Au1 H2 Hf2 (I4/mmm, No. 139) by ML-r2SCAN → absorption cross section per unit volume of a small sphere in water from 700 to 1350 nm 7.1 μm²/μm³
La1 Se3 Sm2 (C2/m, No. 12) by ML-r2SCAN+rVV10 → absorption cross section per unit volume of a small sphere in water from 700 to 1350 nm 11 μm²/μm³
Co2 Fe1 V9 Zr6 (Pnnm, No. 58) by ML-r2SCAN → absorption cross section per unit volume of a small sphere in water from 700 to 1350 nm 3.5 μm²/μm³
Ag5 Pd6 Ra4 Zn45 (P-1, No. 2) by ML-r2SCAN → absorption cross section per unit volume of a small sphere in water from 700 to 1350 nm 3.2 μm²/μm³